Nb$_6$N$_7$ in #148 was studied in ML-r2SCAN meta-GGA, where its shear modulus equals 162 GPa. The (10$\bar{1}$0) surface of Sc$_3$As$_2$P in #164 was studied in ML-r2SCAN meta-GGA, where its surface energy equals 1.56 J/m2.